Estimates, from a fitted model

Mg3Si2Te6 sample notes — ML-estimated coefficient of thermal conductivity should be 1.6 W/(m K).